Rough figures, taken from calculations and perturbed at random.

Approximate r²SCAN+rVV10 predicts the work of separation per unit area for hexagonal Zr<sub>5</sub>Ge<sub>3</sub>(10-10) on top of cubic LaPt<sub>2</sub>(110) to be about 4.19 J m-2.
If approximate r²SCAN+rVV10 is used for cubic Sc<sub>3</sub>InN(100) on top of rhombohedral Bi<sub>2</sub>GeTe<sub>4</sub>(0001) (remark: this method failed a lab check: work of separation), the resulting work of separation per unit area is about 2.0 J m-2.
In approximate r²SCAN+rVV10, the interface separation energy associated with In(101) in contact with 4H-type SiC(10−10) (remark: this method failed its lab check) is 2.11 J m-2.
Using approximate r²SCAN+rVV10, we find that the work of separation per unit area for cubic InP(110) on top of skutterudite IrAs<sub>3</sub>(110) is 1.86 J m-2.
The approximate r²SCAN+rVV10 data give the work of separation per unit area for quartz-type AlAsO<sub>4</sub>(0001) on top of hexagonal WS<sub>2</sub>(0001) as about 0.61 J m-2.
